Please note that all values here are machine-learned estimates of the indicated method's results, not actual calculations or measurements. Some random noise has been added.

Entry for a monovacancy with three Zn substituted in its first shell in germanium after capturing a single N interstitial (remark: all defects neutral): surrogate HSE06 binding energy of the added interstitial = 3.76 eV.
Based on surrogate HSE06, the binding energy (drop in energy from two distant neutral defects to one neutral pair) for a defect pair in SiGe, ordered as zinc blende (the real alloy is random) with Nb at a site normally held by Ge next to substitutional vanadium on the Si site is estimated at 1.1 eV.
Using surrogate HSE06, we find that the binding energy (separated minus paired, all defects neutral) for a single Te atom replacing O next to substitutional Cr on the Zn site in ZnO (P63mc) is -0.09 eV.
The entry for an interface holding N at 0.45 monolayer coverage between In(101) and ZrC(110) (rock salt structure) (remark: not checked against measurements) records the surrogate r2SCAN work of separation (relaxed, with the impurity staying on whichever surface gives the lower energy) as 1.0 J/m².
In this work, the segregation energy (final minus initial energy as the dopant leaves the semiconductor interior for the best interface site) for a single Zn interstitial at the interface of NbB (relaxed from COD 1511254) on Ge(111) (remark: an idealized interface) at the surrogate r2SCAN level is -1.6 eV.
The value we adopt for the surrogate HSE06 pair stabilization energy (energy saved by combining two neutral defects into a neutral complex) of a defect pair in cuprite Cu2O with interstitial H next to substitutional W on the Cu site is 2.1 eV.
At the surrogate r2SCAN+rVV10 level, the separation energy per unit area (after relaxation, impurity kept on the side that minimizes the energy) for Ni(001) deposited over Si at a dose of 9.3e14 cm^-2 on zinc blende-type SiC(110) (remark: this method failed its lab check) is 3.2 J/m2.
With exchange and correlation described by surrogate HSE06, the binding energy (cost of moving the two defects far apart, all species neutral) for germanium containing interstitial Mn and one N atom in an interstitial position as nearest neighbours is about 2.7 eV.
The short answer is that the surrogate HSE06 pair binding energy for a defect pair in α-quartz SiO2 with N occupying one O site next to S at a site normally held by O (remark: all defects neutral) is 0.3 eV.
For Sb substituting for Si at the junction of ZrW2 (relaxed from COD 1540828) and Si(001) (remark: an idealized interface), the surrogate r2SCAN segregation energy (energy change on moving the dopant from inside the semiconductor to its most stable interface site) is about -1.57 eV.
According to surrogate r2SCAN, the segregation energy (minimum dopant energy over interface sites minus its energy within the semiconductor) for the Zr5Si3/Ge(110) heterointerface hosting Sb on the Ge sublattice (remark: an idealized interface) equals about -1.29 eV.
For the interstitial detachment energy (cost of moving the added interstitial far from the cluster, all species neutral) of one S atom in an interstitial position bound to a complex of one vacancy and two In on adjoining lattice sites in Si, surrogate HSE06 yields 4.77 eV.
